* cubic La3Cu3P4 in I-43d, No. 220: ML-r²SCAN bulk modulus 88 GPa
* orthorhombic Cu2O(NO3)F in Fdd2, No. 43, (010) facet: ML-r²SCAN+rVV10 ionization potential 6.8 eV